Estimates for ideal, clean interfaces

## F-43m NbRuSb (110)/P-4m2 InGaSb2 (112) [zincblende (110)] junction
ML-predicted r2SCAN+rVV10 results
work of separation: 2.1 J/m²

## Pm-3m YbHg (111)/P-421c Pd4Se (100) junction
ML-predicted r2SCAN+rVV10 results
work of separation: 3.25 J/m²